Estimates, from a fitted model

Columns: ML-estimated high-frequency dielectric constant; ML-estimated formation energy [eV atom⁻¹]; ML-estimated low-frequency dielectric constant
CCl2, 2.96 -0.19 3.5
ordered NdSe1.75S0.25, 11.4 -1.85 23
tetragonal Cd0.94P2Zn0.06 (space group I4_122, no. 98), 8.8 -0.18 12
ZnBa4Si2N6, 5.3 -1.07 20
Tl0.78In0.8Sn0.22Se2, 7.6 -0.54 23
Sr2PO4, 3.07 -3.26 13
Ba0.2Ca0.8Zn2P2O8, 2.62 -2.65 8
Rb2Si0.01Ge0.99O3, 2.62 -2.05 7.3
Co3Mn2Na3F13, 2.06 -2.68 7.1
KAgF2, 2.40 -2.00 7.7
Cd0.6Mg0.4Se, 5.2 -1.01 8
HoCdO3 (space group Pnma), 4.05 -2.61 18
La0.74Lu0.26As, 13.8 -1.63 29
SbF5, 2.03 -2.26 4.9
orthorhombic CuF2S6 (space group Pmn2_1, no. 31), 4.77 -0.52 6.6
Cr2PbS4, 10.0 -0.79 24